Crystal & Method & Remark & Density ρ [g/cc] \\
\hline
amorphous Si24Ga20Ge8Se48 & ML-r2SCAN+rVV10 & a learned potential made the glass & 4.16 \\
amorphous Ni48B45Fe7 & ML-DFT (r2SCAN) & a learned potential made the glass & 7.27 \\
Se0.7Sb0.16Ge0.14 glass & ML-r2SCAN+rVV10 & a learned potential made the glass & 4.60 \\
amorphous Si55B33Sr12 oxide & ML-r2SCAN+rVV10 & a learned potential made the glass & 2.46 \\
hafnium aluminum oxynitride glass (Hf0.89Al0.11O0.066N1.253) & ML-r2SCAN+rVV10 & a learned potential made the glass & 9.93 \\
amorphous In54Ga35Zn11 oxide & ML-r2SCAN+rVV10 & a learned potential made the glass & 6.24 \\
phosphorus magnesium oxynitride glass (P0.63Mg0.37O0.778N0.778) & ML-r2SCAN+rVV10 & a learned potential made the glass & 2.93 \\
amorphous Hf95B5 oxynitride with 35% N & ML-r2SCAN+rVV10 & a learned potential made the glass & 9.72 \\
Sn0.67Se0.33 glass & ML-r2SCAN+rVV10 & a learned potential made the glass & 5.81 \\
amorphous Si84Al16 oxynitride with 50% N & ML-r2SCAN+rVV10 & a learned potential made the glass & 2.81 \\
amorphous Ti54La20Fe16Hf10 oxide & ML-r2SCAN+rVV10 & a learned potential made the glass & 5.31 \\
amorphous Ge20Ga9Te71 & ML-r2SCAN+rVV10 & a learned potential made the glass & 5.40 \\
Mo0.67N0.2Ti0.13 glass & ML-DFT (r2SCAN) & a learned potential made the glass & 8.73 \\
Ti0.4Al0.34La0.26O1.7 glass & ML-r2SCAN+rVV10 & a learned potential made the glass & 4.47 \\
Al0.7Nb0.3O1.8 glass & ML-r2SCAN+rVV10 & a learned potential made the glass & 3.84 \\
Hf0.41Zr0.34Al0.25O1.88 glass & ML-r2SCAN+rVV10 & a learned potential made the glass & 6.81 \\
amorphous Ba77Ge23 oxide & ML-r2SCAN+rVV10 & a learned potential made the glass & 5.41 \\
amorphous Si64La36 oxide & ML-r2SCAN+rVV10 & a learned potential made the glass & 4.02 \\
Si0.56B0.23Al0.21O1.78 glass & ML-r2SCAN+rVV10 & a learned potential made the glass & 2.21 \\
Ge0.51Te0.35Se0.14 glass & ML-r2SCAN+rVV10 & a learned potential made the glass & 5.33 \\
amorphous Ga14Se61Te25 & ML-r2SCAN+rVV10 & a learned potential made the glass & 4.86 \\
non-crystalline Si–B–O–N (28.6 at.% Si, 10.6 at.% B, 36.5 at.% O and 24.3 at.% N) & ML-r2SCAN+rVV10 & a learned potential made the glass & 2.42 \\
Te0.55Ge0.3Ag0.15 glass & ML-r2SCAN+rVV10 & a learned potential made the glass & 6.06 \\
Nb0.33Se0.27In0.26Ge0.14 glass & ML-r2SCAN+rVV10 & a learned potential made the glass & 6.66 \\
Zn0.41P0.36Y0.23O1.65 glass & ML-r2SCAN+rVV10 & a learned potential made the glass & 4.27 \\
amorphous Hf85Lu10La5 oxide & ML-r2SCAN+rVV10 & a learned potential made the glass & 9.30 \\
silicon aluminum boron oxynitride glass (Si0.48Al0.27B0.25O0.551N0.793) & ML-r2SCAN+rVV10 & a learned potential made the glass & 2.73 \\
Mn0.8B0.16Ti0.04 glass & ML-DFT (r2SCAN) & a learned potential made the glass & 6.01 \\
W0.53Nb0.47 glass & ML-DFT (r2SCAN) & a learned potential made the glass & 13.60 \\
Se0.45As0.31Sn0.24 glass & ML-r2SCAN+rVV10 & a learned potential made the glass & 5.10 \\
Zn0.63Si0.21W0.16O1.53 glass & ML-r2SCAN+rVV10 & a learned potential made the glass & 5.15 \\
N0.68P0.18Ge0.14 glass & ML-DFT (r2SCAN) & a learned potential made the glass & 3.73 \\